Q: What does ML-r2SCAN give for Ta2NbO7Br (Cmmm)?
A: The estimated electronic band gap E<sub>g</sub> with SOC included is 1.6 eV.

Task: estimate the ML-r2SCAN result for Li2Yb2SiSn (P-3m1).
Answer: estimated electronic band gap E<sub>g</sub> with SOC included 0.0 eV

Q: What does ML-HSE06 give for TlNbOBr4 (C2)?
A: The estimated electronic band gap E<sub>g</sub> with SOC included is 1.9 eV.

Task: estimate the ML-HSE06 result for C<sub>13</sub>H<sub>13</sub>ClN<sub>2</sub>OSe (P-1).
Answer: estimated electronic band gap E<sub>g</sub> with SOC included 3.1 eV